According to ML-r²SCAN, the Cu(Ba) alloy at 850 K has a free energy of segregation to grain boundaries of -2.3 eV.